Estimates for ideal, clean interfaces

We ran estimated r2SCAN+rVV10 on trigonal Ti3O (0001) on top of hexagonal NiAs (10-10) and found that its work of separation is 3.8 J/m².